Approximate values from a learned model for possibly hypothetical materials (not simulated directly):

According to ML-HSE06, KGaO2 (P63/mmc) has a predicted E_g of 4.74 eV.
According to ML-r²SCAN, the (010) surface of C7H6Cl2OS (P212121) (from the bulk band edges) has an IP of 5.81 eV.
At the ML-LDA level, NaYBiTaO6 (Pc, No. 7) (remark: without LO-TO splitting) shows a top zone-centre optical mode of 802 cm⁻¹.
At the ML-r²SCAN level, CaAl on top of amorphous hafnium oxide (remark: a learned potential made the glass) shows a W_sep (unrelaxed) of 2.60 J/m2.
At the ML-HSE06+SOC level, the interface of In0.75Ga0.25As0.6875P0.3125 with In0.9375Al0.0625As0.875P0.125 on a (110) GaSb substrate (remark: this method failed a lab check) shows a conduction band offset E_c(In0.9375Al0.0625As0.875P0.125) − E_c(In0.75Ga0.25As0.6875P0.3125) of 0.09 eV.
According to ML-r2SCAN+rVV10, hexagonal thallium(10-10) on top of cubic HoHg(110) (remark: this method failed a lab check) has a work of separation W_sep of 1.47 J/m2.
At the ML-r²SCAN level, NiPdTe4 (P21/c) shows a plasma frequency of 3.19 eV.
At the ML-r²SCAN level, the (10-11) Pd3Ag4 surface (R-3m, No. 166) shows a surface formation energy of 1.28 J/m2.